Estimated by a model fitted to DFT

With surrogate r²SCAN+rVV10, we obtain for rhombohedral RbLuS$_2$(0001)/trigonal MgBr$_2$(0001) an interfacial work of separation of 0.21 J m⁻².
With surrogate r²SCAN+rVV10, we obtain for I4/mmm MoSi2(110) on P4/mbm Hf3Ge2(111) an interfacial work of separation of 3.54 J m⁻².
With surrogate r²SCAN+rVV10, we obtain for P63/mmc Co(10-10) on P-6m2 WN(0001) an interfacial work of separation of 5.85 J m⁻².
Calculations on orthorhombic BaAg$_2$(011)/hexagonal NaO(10$\bar{1}$0) with surrogate r²SCAN+rVV10 (remark: this method failed a lab check: work of separation) yield an interfacial work of separation of 1.22 J m⁻².
Calculations on hexagonal YCu$_5$(10$\bar{1}$0)/orthorhombic WTe$_2$(001) with surrogate r²SCAN+rVV10 yield an interfacial work of separation of 1.31 J m⁻².
Calculations on hexagonal NdGa$_2$(10$\bar{1}$2)/orthorhombic HfSi$_2$(010) with surrogate r²SCAN+rVV10 yield an interfacial work of separation of 2.66 J m⁻².
With surrogate r²SCAN+rVV10, we obtain for face-centered cubic Au(100)/orthorhombic Ge$_2$ON$_2$(100) (remark: this method failed a lab check: work of separation) an interfacial work of separation of 1.88 J m⁻².
Calculations on tetragonal NbTe$_4$(110)/tetragonal NbP(103) with surrogate r²SCAN+rVV10 yield an interfacial work of separation of 0.72 J m⁻².
Calculations on trigonal La$_2$O$_3$(0001)/orthorhombic Ag$_2$BaSnS$_4$(010) with surrogate r²SCAN+rVV10 yield an interfacial work of separation of 0.74 J m⁻².
With surrogate r²SCAN+rVV10, we obtain for cubic HfN(100)/tetragonal Ta$_3$B$_2$(111) an interfacial work of separation of 2.93 J m⁻².
Calculations on fcc Cu(111)/orthorhombic Sr$_3$P$_4$(010) with surrogate r²SCAN+rVV10 (remark: this method failed a lab check: work of separation) yield an interfacial work of separation of 1.36 J m⁻².
With surrogate r²SCAN+rVV10, we obtain for MgCu2-type ScNi$_2$(110)/face-centered cubic Al(110) an interfacial work of separation of 4.37 J m⁻².